Neural-network predictions for possibly hypothetical materials (not calculations)

Compound	Space group	Case	Functional	Remark	Result
V in Pt at 500 K	-	-	ML-r²SCAN	-	free energy of segregation to grain boundaries -0.01 eV
Na3ScIn2S6	C2/m	-	ML-r2SCAN+rVV10	-	hole mass 1.08 m_e
Cu₆Mg₃As₄S₁₂	#146	antisite As on the Cu sublattice (AsCu)	ML-r2SCAN with HSE06 band edges	further charges may be stable	transition level above valence band (+1/0) 0.55 eV
Li₂BeB₂Se₅	#2	-	ML-r²SCAN	-	bulk modulus 32.7 GPa
Co3Pt4	I4/mmm	-	ML-r²SCAN	-	bulk modulus 234 GPa
GdLuO3	Pnma	-	ML-r²SCAN	-	static permittivity 32.1
a-Si₀.₉P₀.₁O₂.₀₅ gate dielectric on Si	-	-	ML-r2SCAN with hybrid band edges	a learned potential made the glass; this method failed a lab check	electron barrier 3.18 eV
tin telluride SnTe₃	#4	(101) slab	ML-r²SCAN	-	work function 4.70 eV
aluminum zirconium telluride AlZrTe	#129	(001) slab	ML-r2SCAN+rVV10	-	surface energy 0.28 J/m2
Pm-3m TiRe(100) on Fm-3m K2Te(111)	-	-	ML-r2SCAN+rVV10 with HSE06 band edges	this method failed a lab check	electron barrier 0.11 eV
Ti₄Ni₂₀RhAu₁₁In₄	#3	(001) slab	ML-r²SCAN	-	adsorption energy of H by r2SCAN -0.08 eV
CdGa4P4Se	R3m	-	ML-r²SCAN	-	mean electron mass 0.212 m_e
KNdS₂(10-14) on top of Ge(100)	-	-	ML-r2SCAN+rVV10 with HSE06 band edges	4f levels left out	valence offset (film less substrate) -2.42 eV
glassy Hf₀.₇₁Ba₀.₂₅Al₀.₀₄O₁.₇₃	-	-	ML-r2SCAN with HSE06's shift	a learned potential made the glass; this method failed a lab check	predicted Tauc gap 5.50 eV
chromium gallium rhodium oxide CrGa₂Rh₃O₈	#227	-	ML-r2SCAN, quasi-harmonic to first order	-	mean linear thermal expansion at 300 K by r2SCAN 4.7 10⁻⁶/K
Li₅H₅Pb₄N₂O₆	#44	-	ML-r2SCAN+rVV10	-	mean electron mass 0.55 m_e